Estimates from a network trained on simulations for materials that may not exist (not simulated directly).

formula & symmetry & method & bulk modulus [GPa] \\
\hline
Li2PdPb2AlO8 & C2/m & ML-r2SCAN & 115 \\
intermetallic CrPd16Sn15 & Cm & ML-r2SCAN & 114 \\